A fitted model's guesses for real and hypothetical materials (not first-principles results):

Calculations on BiScTe2 in R-3m with ML-r2SCAN+rVV10 yield a bulk modulus of 43.7 GPa. With ML-r2SCAN+U, we obtain for triclinic AlNiLi2F7 in P-1, #2 a mh* of 20.1 m0.